ML-r²SCAN gives Cu8 P1 (I4/mmm) an average interband ε₂ between 800 and 2500 nm of 46.9. ML-r²SCAN predicts that Ba2 Ga3 Zn6 (P6̄2m) has an average interband ε₂ between 800 and 2500 nm of 38.5. ML-r²SCAN gives BaAg2Au4 (I4/mmm) an average interband ε₂ between 800 and 2500 nm of 29.8. ML-r²SCAN predicts that La3 N1 P2 (P3̄m1) has an average interband ε₂ between 800 and 2500 nm of 7.2.